## ZnTe(110) contacted by TiAl3
ML-r2SCAN with HSE06 band edges results
remark: this method failed a lab check
electron barrier: 1.02 eV

## CdZnTe2(110) contacted by Ni2In3
ML-r2SCAN with HSE06 band edges results
remark: this method failed a lab check
electron barrier: 0.65 eV

## AlGaAs2(001) contacted by V2Ga5
ML-r2SCAN with HSE06 band edges results
remark: this method failed a lab check
electron barrier: 0.90 eV

## AlGaAs2(001) contacted by HfRh3
ML-r2SCAN with HSE06 band edges results
remark: this method failed a lab check
electron barrier: 0.87 eV

## Pt2Ga3 on Ga2AsSb(001)
ML-r2SCAN with HSE06 band edges results
remark: this method failed a lab check
electron barrier: 0.19 eV

## AlGaN2(10-10) contacted by Cr3Si
ML-r2SCAN with HSE06 band edges results
remark: this method failed a lab check
electron barrier: 1.72 eV

## AlGaN2(0001) contacted by V3Ir
ML-r2SCAN with HSE06 band edges results
remark: this method failed a lab check
electron barrier: 0.92 eV

## ZnO(000-1) contacted by Ta
ML-r2SCAN with HSE06 band edges results
remark: this method failed a lab check
electron barrier: 0.03 eV

## AlN(10-10) contacted by ScPd3
ML-r2SCAN with HSE06 band edges results
remark: this method failed a lab check
electron barrier: 2.67 eV

## MgY on Si(111)
ML-r2SCAN with HSE06 band edges results
remark: this method failed a lab check
electron barrier: 0.26 eV

## H-terminated diamond(110) contacted by YB12
ML-r2SCAN with HSE06 band edges results
remark: this method failed a lab check
electron barrier: 4.84 eV

## SiGe(110) contacted by Y2C
ML-r2SCAN with HSE06 band edges results
remark: this method failed a lab check
electron barrier: 0.61 eV

## Ga2AsP(110) contacted by TaSn2
ML-r2SCAN with HSE06 band edges results
remark: this method failed a lab check
electron barrier: 1.17 eV

## LaTe on BAs(001)
ML-r2SCAN with HSE06 band edges results
remark: this method failed a lab check
electron barrier: 1.47 eV

## Ge(110) contacted by WGe2
ML-r2SCAN with HSE06 band edges results
remark: this method failed a lab check
electron barrier: 0.61 eV

## Si(111) contacted by CrB
ML-r2SCAN with HSE06 band edges results
remark: this method failed a lab check
electron barrier: 0.56 eV